Compound & Space group & Functional & Highest polar longitudinal frequency [cm-1] \\
\hline
tetragonal AgGa$_4$AlS$_8$ & P$\bar{4}$2m, no. 111 & ML-r²SCAN+rVV10 and r²SCAN & 476 \\
tetragonal SmBi$_2$O$_4$Br & P4/mmm, no. 123 & ML-r²SCAN & 526 \\
orthorhombic Li(NH$_3$)I & Cmc2$_1$, no. 36 & ML-r²SCAN+rVV10 and r²SCAN & 3636 \\
orthorhombic Rb$_2$CdIn$_2$TeS$_4$ & Pmm2, no. 25 & ML-r²SCAN and r²SCAN+rVV10 & 351 \\
monoclinic Ce(HHfO$_2$)$_3$ & Pm, no. 6 & ML-r²SCAN+U and HSE06 & 1762 \\
rhombohedral Ca$_2$CoB$_6$O$_{12}$ & R$\bar{3}$, no. 148 & ML-r²SCAN+U and HSE06 & 1584 \\
rhombohedral AgYSe$_2$ & R$\bar{3}$m, no. 166 & ML-r²SCAN and r²SCAN+rVV10 & 226 \\
triclinic Y$_3$Sc$_2$Ag$_5$Sn$_5$Te$_{15}$ & P$\bar{1}$, no. 2 & ML-r²SCAN+rVV10 and r²SCAN & 209 \\
orthorhombic SnHfF$_6$ & Immm, no. 71 & ML-PBEsol+U & 596 \\
rhombohedral ZnCeI$_6$ & R$\bar{3}$, no. 148 & ML-r²SCAN and HSE06 & 182 \\
orthorhombic Ge$_4$TeSe$_5$S$_6$ & Imm2, no. 44 & ML-r²SCAN and r²SCAN+rVV10 & 439 \\
tetragonal RbNaThF$_6$ & I4/mmm, no. 139 & ML-r²SCAN & 472 \\
Cs2LiVS4 & Fddd & ML-r²SCAN and r²SCAN+rVV10 & 525 \\
Be2CaIn2P4 & C2/m & ML-r²SCAN and r²SCAN+rVV10 & 596 \\
monoclinic TiBa$_6$F$_{16}$ & C2/c, no. 15 & ML-r²SCAN+rVV10 and r²SCAN & 548 \\
orthorhombic potassium dichloroiodate & Pnma, no. 62 & ML-r²SCAN and r²SCAN+rVV10 & 282 \\
triclinic K$_3$Rb$_2$Tb$_5$Se$_{10}$ & P1, no. 1 & ML-r²SCAN and r²SCAN+rVV10 & 219 \\
Ba2SrCu3F14 & C2/c & ML-r²SCAN and r²SCAN+rVV10 & 612 \\
orthorhombic aluminum monoxide & Imm2, no. 44 & ML-r²SCAN & 887 \\
orthorhombic aluminum tantalate & Pbcn, no. 60 & ML-r²SCAN & 889 \\
monoclinic CaGaGeN$_3$ & P2$_1$, no. 4 & ML-r²SCAN & 838 \\
tetragonal Cu$_2$MgO$_4$ & I4$_1$/a, no. 88 & ML-r²SCAN & 710 \\
triclinic Ca$_8$La$_3$Ge$_5$P$_6$Se$_{10}$ & P$\bar{1}$, no. 2 & ML-r²SCAN+rVV10 and r²SCAN & 379 \\
triclinic CaCeNpPaO$_8$ & P1, no. 1 & ML-r²SCAN & 690 \\
monoclinic barium selenite & P2$_1$/m, no. 11 & ML-r²SCAN & 828 \\
triclinic Na$_2$MgP$_2$O$_7$ & P$\bar{1}$, no. 2 & ML-r²SCAN+U and HSE06 & 1260 \\
orthorhombic GdSb$_3$O$_9$ & Cmcm, no. 63 & ML-r²SCAN & 840 \\
orthorhombic copper selenate & Pnma, no. 62 & ML-r²SCAN and HSE06 & 960 \\
AuCuZnSiSe4 & I-4, #82 & ML-r²SCAN and r²SCAN+rVV10 & 408 \\
rhombohedral KNiVO$_4$ & R$\bar{3}$, no. 148 & ML-r²SCAN+U and HSE06 & 955 \\
orthorhombic YCdScTe$_4$ & Imma, no. 74 & ML-r²SCAN and r²SCAN+rVV10 & 235 \\
orthorhombic Li$_2$La$_2$SiGeO$_8$ & Cmm2, no. 35 & ML-r²SCAN & 1008 \\